Estimates, from a fitted model

# ML-estimated band-gap energy [eV]; ML-estimated volume per atom [Å³]
EuTm2S4 is 1.83 23.5
R-3 Cr0.2Sn0.8SiTe3 is 0.41 30.5
GdSiBO5 is 6.94 10.65
NaIn0.95Fe0.05O2 is 3.23 12.16
Li0.15Na0.85AsSe2 is 1.71 25.2
rhombohedral Zn0.47Hg0.53Te (R3m) is 0.58 31.0
SnSe0.7Te0.3 is 0.51 28.8
orthorhombic CuBiSeCl2 (Cmcm) is 1.20 23.0